Rough figures, taken from calculations and perturbed at random

Formula	Symmetry	Case	Functional	Remark	Result
corundum aluminum(III) oxide	-	bromine interstitial migration, singly negative	approximate HSE06 hybrid DFT	-	three-dimensional migration energy 1.56 eV
fluorite-type cobalt disilicide	-	diffusion of cobalt-site manganese via cobalt vacancies	approximate r2SCAN meta-GGA	The search reached its limit of time before it had tried every likely hop, so a lower path is likelier than usual	E_m (along [0 1 1] and possibly other directions) 2.41 eV
Ge	Fd-3m	He migration by the interstitial mechanism, diamond-cubic, charge 0	approximate r2SCAN meta-GGA	-	three-dimensional migration energy 0.71 eV
Nb	Im-3m	F migration by the interstitial mechanism, bcc	approximate r2SCAN meta-GGA	-	three-dimensional migration energy 0.6 eV
wurtzite beryllium monoxide	-	diffusion of beryllium-site sodium via beryllium vacancies, triply negative	approximate HSE06 hybrid DFT	The guest and the vacancy have formal charges of one sign, so they may repel, and be kept together only by the definition	barrier to migration along the (0 0 1) plane 2.46 eV
zinc-blende ZnSe	-	diffusion of zinc-site beryllium via zinc vacancies, doubly negative	approximate r2SCAN meta-GGA	-	three-dimensional migration energy 1.17 eV
α-quartz silicon(IV) oxide	-	iron interstitial migration, singly positive, unpaired electrons: 3	approximate HSE06 hybrid DFT	-	migration energy along [0 0 1] 0.05 eV
TaC	Fm-3m	vanadium migration by the vacancy mechanism, rock-salt, on Ta's site, paired with a vacancy of Ta	approximate r2SCAN meta-GGA	The lowest form has the vacancy as far from the guest as the definition allows, so they may repel, and be kept together only by the definition	three-dimensional migration energy 4.97 eV